Surrogate-model predictions

Compound & Case & Functional & Pair binding energy for ($\mathrm{N_{O}}$-$\mathrm{v_{O}}$)$^{•}$ formed from $\mathrm{N_{O}}$′ + $\mathrm{v_{O}}^{••}$ (energy cost of separating the pair) [eV] \\
\hline
baddeleyite-type HfO$_{2}$ & nitrogen substitutional on oxygen paired with a missing oxygen atom & surrogate HSE06 & 0.85 \\